La2MnIrN4 in Imm2
functional: ML-r2SCAN
estimated band gap: 0.00 eV